Surrogate-model predictions

wurtzite GaN, Mo at a Ga site next to a Li interstitial by surrogate HSE06 (remark: shallow levels aren't counted) -> +2/+1 transition level relative to the CBM (downward) 1.22 eV
2H-MoS2 (P63/mmc), La_Mo-Y_Mo complex by estimated HSE06 -> binding energy of the pair in charge state -2 -0.07 eV
SiC, Sn_Si-V_Si pair in charge state 0, 3C by surrogate r2SCAN -> migration barrier 5.57 eV
polar orthorhombic HfO2, Ti substituting for Hf beside a B_Hf substitution by ML-estimated HSE06 (remark: shallow levels aren't counted) -> transition level above valence band (-2/-3) 5.16 eV